Output of a DFT surrogate for real and hypothetical materials.

With ML-r2SCAN, we obtain for Ga2Se2S (I4_1md) a predicted band gap Eg of 2.5 eV.